Task: estimate the ML-r²SCAN result for a dilute Bi dopant in fcc magnesium metal.
Answer: enthalpy of solution from the pure element 0.01 eV

Task: estimate the ML-r2SCAN+rVV10 result for a-W$_{16}$Ta$_{11}$Se$_{36}$S$_{37}$ (remark: a learned potential made the glass).
Answer: dens. 5.83 g cm⁻³

Q: What does ML-r²SCAN give for La$_{3}$Co$_{2}$ (P4/mbm)?
A: The bare plasma frequency ω$_{pl}$ is 2.08 eV.

Task: estimate the ML model of a dielectric-dependent hybrid with spin–orbit coupling result for β-Al0.25Ga1.75O3/β-Ga2O3 on β-Al0.75Ga1.25O3(−201) (remark: this method failed a lab check).
Answer: ΔE$_{v}$ (β-Al$_{0.25}$Ga$_{1.75}$O$_{3}$ relative to β-Ga$_{2}$O$_{3}$) -0.03 eV

Q: What does ML-HSE give for the (10-1) surface of AgZnAsO4 (P21/c) (from the bulk band edges)?
A: The ionization potential (IP) is 7.65 eV.

Task: estimate the ML-r2SCAN with HSE06 band edges result for Ge(111) contacted by Er$_{5}$Si$_{3}$ (remark: this method failed a lab check; 4f levels left out).
Answer: electron injection barrier 0.39 eV

Q: What does ML-r²SCAN give for BaZr$_{3}$Ga$_{5}$ (P4/mmm)?
A: The estimated energy gap is 0.00 eV.

Q: What does ML-r²SCAN give for a (010)-oriented Ag$_{2}$ZnSiSe$_{3}$S surface (Pc)?
A: The ionization potential (IP) is 5.87 eV.

Task: estimate the ML-r2SCAN+U+rVV10 and HSE06 result for HfVF$_{6}$ (C2/m).
Answer: low-frequency dielectric constant 4.65

Q: What does ML-r²SCAN give for Sr$_{2}$MgAl$_{10}$CuPd$_{2}$ (P4/mmm)?
A: The modulus of rigidity (G) is 48.9 GPa.

Q: What does ML-r2SCAN+rVV10 give for Ba$_{4}$Co$_{3}$Sb$_{8}$Ir (P$\bar{6}$c2)?
A: The heat of formation is -0.60 eV atom⁻¹.

Task: estimate the ML-r²SCAN result for CuIr$_{2}$O$_{4}$ (P3m1).
Answer: direction-averaged coefficient of linear thermal expansion (CLTE) at 300 K 5.8 ppm/K